Surrogate-model predictions

formula	symmetry	system	theory	binding energy evaluated at the conduction band's bottom [eV]
HfO2	Pca21	substitutional selenium on the oxygen sublattice beside fluorine replacing an oxygen atom	surrogate HSE06	0.85